- ZnCdTe (Zn fraction 0.625)/ZnTe heterostructure on GaSb(001): ML-HSE06 + spin-orbit coupling (remark: this method failed a lab check) conduction band lineup (second layer measured from the first layer) 0.29 eV
- Pt (platinum) (space group Fm3̄m), dilute Co solute: ML-r2SCAN ΔH_sol (elemental solute reference) -0.65 eV
- UVS3 (space group Pnma): ML-r2SCAN conduction-band effective mass 4.5 m_0
- Ti₂Fe₃SnGe₃O₁₄ (space group R3̄), (101̄1) surface, from the bulk band edges: ML-r2SCAN+U ionization potential (IP) 5.53 eV